A fitted model's guesses for known or invented materials:

ML-r2SCAN run on a-(SnO₂)₀.₄₅₇(Al₂O₃)₀.₁₄₃(ZnO)₀.₂₀₆(SiO₂)₀.₁₉₄ (remark: a learned potential made the glass) finished: static dielectric constant ε_0 = 11
ML-r2SCAN run on a-Si₀.₅₅B₀.₄₅O₁.₅N₀.₁₉ (remark: a learned potential made the glass) finished: static dielectric constant ε_0 = 3.9
ML-r2SCAN run on a-(Nb₂O₅)₀.₄₂₉(TiO₂)₀.₃₇₁(SiO₂)₀.₂ (remark: a learned potential made the glass) finished: static dielectric constant ε_0 = 20
ML-r2SCAN run on a-(La₂O₃)₀.₆₅(Ta₂O₅)₀.₃₅ (remark: a learned potential made the glass) finished: static dielectric constant ε_0 = 23